NaPdNpS3 (Cmcm) was studied in ML-DFT-HSE06, where its predicted VBM–CBM gap equals 0.07 eV.